Estimates for ideal, clean interfaces

- CuZn(110)/RuO$_{2}$(100): ML-predicted r2SCAN+rVV10 (remark: this method has passed no lab check, and failed one on pairs that react) work of interfacial separation per unit area 1.93 J m-2
- Fm-3m CaF2(110) on R-3m NaInSe2(01-12): ML-predicted r2SCAN+rVV10 interface separation energy 0.25 J m-2
- hexagonal Al$_{5}$C$_{3}$N(0001) on top of orthorhombic BaPdS$_{2}$(110): ML-predicted r2SCAN+rVV10 interface separation energy 0.66 J m-2
- cubic Cu(110) on top of tetragonal MnIr(110): ML-predicted r2SCAN+rVV10 interface separation energy 3.6 J m-2
- rhombohedral CaCN$_{2}$(11$\bar{2}$0) on top of tetragonal HfO$_{2}$(101): ML-predicted r2SCAN+rVV10 interface separation energy 1.17 J m-2
- Fdd2 Au2O3(010) on C2/c Nb2O5(100): ML-predicted r2SCAN+rVV10 interface separation energy 1.48 J m-2
- cubic Au(100) on top of tetragonal WSi$_{2}$(001): ML-predicted r2SCAN+rVV10 interface separation energy 2.81 J m-2
- cubic TbAs(100) on top of SiC(100) (F$\bar{4}$3m): ML-predicted r2SCAN+rVV10 (remark: this method failed a lab check: work of separation) interface separation energy 2.71 J m-2
- hexagonal Nb$_{2}$AlC(0001) on top of tetragonal Rb$_{2}$CaH$_{4}$(001): ML-predicted r2SCAN+rVV10 (remark: this method failed a lab check: work of separation) interface separation energy 0.66 J m-2
- W(110)/Ti-terminated Ti$_{5}$Si$_{3}$(10$\bar{1}$1): ML-predicted r2SCAN+rVV10 (remark: this method has passed no lab check, and failed one on pairs that react) work of interfacial separation per unit area 4.18 J m-2
- Y(0001)/VN(110): ML-predicted r2SCAN+rVV10 (remark: this method has passed no lab check, and failed one on pairs that react) work of interfacial separation per unit area 3.84 J m-2
- CuAu(101) on C(001) (diamond structure): ML-predicted r2SCAN+rVV10 (remark: this method failed its lab check) work of interfacial separation per unit area 2.36 J m-2
- cubic Ni$_{3}$Ge(110) on top of monoclinic Ba$_{3}$As$_{14}$(010): ML-predicted r2SCAN+rVV10 (remark: this method failed a lab check: work of separation) interface separation energy 2.6 J m-2
- hexagonal Nb$_{3}$Se$_{4}$(11$\bar{2}$0) on top of cubic LaSn$_{3}$(100): ML-predicted r2SCAN+rVV10 interface separation energy 1 J m-2
- Pnnm NiSb2(101) on Fm-3m TiC(100): ML-predicted r2SCAN+rVV10 interface separation energy 1.09 J m-2
- tetragonal ZrH$_{2}$(101) on top of hexagonal LaCu$_{2}$(0001): ML-predicted r2SCAN+rVV10 interface separation energy 2.23 J m-2